{"formula": "BaAgBiSe3", "sg": "P21/m, #11", "case": "300 K", "xc": "ML-r²SCAN+rVV10", "lattice thermal conductivity without isotope scattering [W/mK]": 0.91}
{"formula": "MgCd2Te3", "sg": "Cc, #9", "case": "300 K", "xc": "ML-r²SCAN+rVV10", "lattice thermal conductivity without isotope scattering [W/mK]": 3.6}
{"formula": "Zn2P2O7", "sg": "C2/c", "xc": "ML-r²SCAN", "isotropic average of the lattice thermal conductivity tensor at room temperature without isotopic disorder (phonon Boltzmann equation, r2SCAN meta-GGA) [W/mK]": 2.91}
{"formula": "ordered K1.5Na0.5CoSe2O8", "sg": "P1, #1", "case": "300 K", "xc": "ML-r²SCAN+U", "lattice thermal conductivity without isotope scattering [W/mK]": 0.88}
{"formula": "KRbP2O6", "sg": "I4/mmm", "xc": "ML-r²SCAN+rVV10", "isotropic average of the lattice thermal conductivity tensor at room temperature without isotopic disorder (phonon Boltzmann equation, r2SCAN meta-GGA) [W/mK]": 1.14}
{"formula": "Ca3Zn3Sb4", "sg": "I-43d", "case": "at 300 K", "xc": "ML-r²SCAN+rVV10", "lattice thermal conductivity without isotope scattering [W/mK]": 1.36}
{"formula": "GaO2", "sg": "Fd-3m, #227", "case": "300 K", "xc": "ML-r²SCAN+U", "lattice thermal conductivity without isotope scattering [W/mK]": 12.7}
{"formula": "Cu2InCrO4", "sg": "P-3m1, #164", "case": "300 K", "xc": "ML-r²SCAN+U", "lattice thermal conductivity without isotope scattering [W/mK]": 31.7}
{"formula": "Ba2Mg2As3", "sg": "C2/m, #12", "case": "300 K", "xc": "ML-r²SCAN", "lattice thermal conductivity without isotope scattering [W/mK]": 2.30}
{"formula": "HfSc3Ti2Al3O15", "sg": "Cc, #9", "case": "300 K", "xc": "ML-r²SCAN", "lattice thermal conductivity without isotope scattering [W/mK]": 4.8}
{"formula": "TaVO5", "sg": "Cc, #9", "case": "300 K", "xc": "ML-r²SCAN", "lattice thermal conductivity without isotope scattering [W/mK]": 2.79}
{"formula": "RbScS2", "sg": "R-3m, #166", "case": "300 K", "xc": "ML-r²SCAN+rVV10", "lattice thermal conductivity without isotope scattering [W/mK]": 5.0}
{"formula": "RaLiTlPbF12", "sg": "P-1, #2", "case": "300 K", "xc": "ML-r²SCAN", "lattice thermal conductivity without isotope scattering [W/mK]": 0.79}
{"formula": "Sr4Tl2Sn3Se9F6", "sg": "Cm, #8", "case": "300 K", "xc": "ML-r²SCAN", "lattice thermal conductivity without isotope scattering [W/mK]": 0.60}
{"formula": "NaCrV2O7", "sg": "C2, #5", "case": "300 K", "xc": "ML-r²SCAN+U", "lattice thermal conductivity without isotope scattering [W/mK]": 2.30}
{"formula": "YTaInSbO8", "sg": "P-1", "xc": "ML-r²SCAN+rVV10", "isotropic average of the lattice thermal conductivity tensor at room temperature without isotopic disorder (phonon Boltzmann equation, r2SCAN meta-GGA) [W/mK]": 4.7}
{"formula": "Ca4OF6", "sg": "P21/c, #14", "case": "300 K", "xc": "ML-r²SCAN", "lattice thermal conductivity without isotope scattering [W/mK]": 3.4}
{"formula": "Cs4C6Bi3As8", "sg": "F23, #196", "case": "temperature: 300", "xc": "ML-r²SCAN", "isotropic average of the lattice thermal conductivity tensor at room temperature without isotopic disorder (phonon Boltzmann equation, r2SCAN meta-GGA) [W/mK]": 0.291}
{"formula": "MgCd2Se3", "sg": "Cc", "xc": "ML-r²SCAN+rVV10", "isotropic average of the lattice thermal conductivity tensor at room temperature without isotopic disorder (phonon Boltzmann equation, r2SCAN meta-GGA) [W/mK]": 3.9}
{"formula": "Al2SiTe", "sg": "I-42d, #122", "xc": "ML-r²SCAN+rVV10", "isotropic average of the lattice thermal conductivity tensor at room temperature without isotopic disorder (phonon Boltzmann equation, r2SCAN meta-GGA) [W/mK]": 17.4}
{"formula": "Ba9Sc2Hf6O23F2", "sg": "I-4m2, #119", "xc": "ML-r²SCAN", "isotropic average of the lattice thermal conductivity tensor at room temperature without isotopic disorder (phonon Boltzmann equation, r2SCAN meta-GGA) [W/mK]": 2.50}
{"formula": "BaBeGeSe4", "sg": "Ama2, #40", "case": "300 K", "xc": "ML-r²SCAN+rVV10", "lattice thermal conductivity without isotope scattering [W/mK]": 2.29}
{"formula": "ordered ZrMnSe2.25S0.75", "sg": "P63mc, #186", "case": "300 K", "xc": "ML-r²SCAN+rVV10", "lattice thermal conductivity without isotope scattering [W/mK]": 1.27}
{"formula": "SiNiAg3F9", "sg": "P-1", "case": "at 300 K", "xc": "ML-r²SCAN", "lattice thermal conductivity without isotope scattering [W/mK]": 0.82}